ML estimates (not calculations).

formula & space group & functional & phonon cut-off frequency ν$_{max}$ [cm^-1] \\
\hline
LiZn$_{4}$Ni$_{2}$Ag$_{3}$Mo$_{6}$F$_{32}$ & C2/m & ML-r2SCAN+U & 596 \\
CaYRuRh & Cmmm & ML-r2SCAN & 233 \\
Nb$_{2}$Cu$_{3}$Al & P6$_{3}$/mmc & ML-r2SCAN & 370 \\
Mg6CdSrO8 & No. 123 & ML-r2SCAN & 690 \\
RbBrF4 & I4/mcm & ML-r2SCAN & 556 \\
Sr$_{2}$Se & P2$_{1}$/m & ML-r2SCAN+rVV10 & 171 \\
BaSr2CaO4 & C2 & ML-r2SCAN+rVV10 & 491 \\
Sc$_{2}$Se$_{2}$S & P6$_{3}$/mmc & ML-r2SCAN & 368 \\
Sr$_{4}$La$_{2}$Mn$_{3}$Mo$_{2}$P$_{4}$O$_{26}$ & P2$_{1}$/c & ML-r2SCAN+U & 1107 \\
Ag$_{2}$ZnSc$_{2}$S$_{5}$ & Cm & ML-r2SCAN & 379 \\
CdAl4As4Se & R3m & ML-r2SCAN & 408 \\
CaHgTe$_{3}$Se & P1 & ML-r2SCAN+rVV10 & 216 \\
Ba$_{2}$CaGa$_{2}$As$_{4}$ & C2/m & ML-r2SCAN+rVV10 & 272 \\
SrMg(TeO4)2 & R-3 & ML-r2SCAN & 840 \\
Ni$_{2}$FeVO$_{6}$ & R3 & ML-r2SCAN+U & 752 \\
ZrTiBi$_{2}$Au$_{2}$ & F$\bar{4}$3m & ML-r2SCAN & 204 \\
Ta$_{4}$PdP & P4/mcc & ML-r2SCAN & 370 \\
Na$_{3}$CrO$_{4}$ & P$\bar{4}$2m & ML-r2SCAN & 886 \\
RbTl$_{2}$NbO$_{4}$ & Imm2 & ML-r2SCAN & 867 \\
Sr$_{2}$YCrO$_{5}$ & R$\bar{3}$m & ML-r2SCAN+U & 676 \\
MgCdSi2As4 & P-1 & ML-r2SCAN & 427 \\
Cu$_{3}$AlGeS$_{5}$ & P1 & ML-r2SCAN & 457 \\
TlCr(SO$_{4}$)$_{2}$ & C2/m & ML-r2SCAN+U & 1293 \\
Lu$_{6}$Sb$_{4}$O$_{12}$Te$_{3}$ & Fd$\bar{3}$m & ML-r2SCAN & 683 \\